# Neural-network predictions for real and hypothetical materials

Within ML-HSE06 hybrid DFT, Cs3Gd(BH4)6 in P21/c is found to have a high-frequency relative permittivity of 2.43.
amorphous Nb44La43Al13 oxide was studied in ML-r2SCAN with HSE06's shift (remark: a learned potential made the glass; this method failed a lab check), where its predicted Tauc bandgap E_g equals 4.63 eV.
Within ML-r2SCAN with HSE06 band edges, Nb_Mo in ZrMoO5 in P4/n (in the growth that favours it most) (remark: further charges may be stable) is found to have a defect formation energy E^f for a mid-gap Fermi level of 1.89 eV.
Sr2Tl2SiRh3 in P3m1 was studied in ML-r2SCAN+rVV10, where its formation enthalpy equals -0.50 eV/atom.